Machine-learning estimates (not simulated directly)

formula, theory, result
PbClF(001) on top of NaBr(100), ML-r²SCAN+rVV10 with HSE06 band edges, valence band discontinuity ΔEv (positive if higher in PbClF) -0.8 eV
PbS(111) on top of MgTi₂O₅(110), ML-r²SCAN+rVV10 with HSE06 band edges, valence band discontinuity ΔEv (positive if higher in PbS) 3.5 eV